Estimates for ideal, clean interfaces

Pmmn RuB2(001) on F-43m ZnS(110) by ML-estimated r2SCAN+rVV10 (remark: this method failed a lab check: work of separation) -> work of interfacial separation 1.5 J/m²